## Sr2Fe3PtO10 (I4/m)
ML-r2SCAN+U results
plasma frequency: 1.0 eV

## Sc8Fe2Al (No. 44)
ML-r²SCAN results
plasma frequency: 1.3 eV

## Ba5ZnGa4 (No. 123)
ML-r²SCAN results
plasma frequency: 4.0 eV

## Sc4Sr9Ir3 (R-3m)
ML-r²SCAN results
plasma energy in r2SCAN: 1.7 eV

## Sr3Au2Zn3 (No. 63)
ML-r2SCAN, from the Fermi surface results
mean plasma frequency: 3.3 eV

## La6Ir3Sb (P21/m)
ML-r²SCAN results
plasma frequency: 1.5 eV

## Hf2Te2Se (No. 164)
ML-r2SCAN+rVV10 results
plasma frequency: 3.0 eV

## Rh3CoMn8 (No. 156)
ML-r²SCAN results
plasma frequency: 1.6 eV